A fitted model's guesses for materials that may not exist:

When ZrMn2Nb6 intermetallic (space group C2/m, no. 12) is calculated with ML-r2SCAN, the σ_abs/V for a small spherical nanoparticle in water at λ = 700–1350 nm is 3.5 μm²/μm³.
We ran ML-r2SCAN on LaPd4Au3 (space group R-3m) and found that its σ_abs/V for a small spherical nanoparticle in water at λ = 700–1350 nm is 5.0 μm²/μm³.
When BaCa2OsO5 (barium calcium osmium oxide) (space group Immm, no. 71) is calculated with ML-r2SCAN, the σ_abs/V for a small spherical nanoparticle in water at λ = 700–1350 nm is 10 μm²/μm³.
We ran ML-r2SCAN on Hf3Ru4Sn intermetallic (space group Pmmm, no. 47) and found that its σ_abs/V for a small spherical nanoparticle in water at λ = 700–1350 nm is 3.3 μm²/μm³.
When AcAl11Rh2SrZn11 (space group P3m1, no. 156) is calculated with ML-r2SCAN, the σ_abs/V for a small spherical nanoparticle in water at λ = 700–1350 nm is 3.3 μm²/μm³.
When Sc2ZrNiCu2Al3 (space group Cm) is calculated with ML-r2SCAN, the σ_abs/V for a small spherical nanoparticle in water at λ = 700–1350 nm is 5.4 μm²/μm³.
We ran ML-r2SCAN on SrZnGa intermetallic (space group P6_3/mmc, no. 194) and found that its σ_abs/V for a small spherical nanoparticle in water at λ = 700–1350 nm is 5.1 μm²/μm³.
We ran ML-r2SCAN on Hf13Ir3Rh22 intermetallic (space group I4/mmm, no. 139) and found that its σ_abs/V for a small spherical nanoparticle in water at λ = 700–1350 nm is 4.3 μm²/μm³.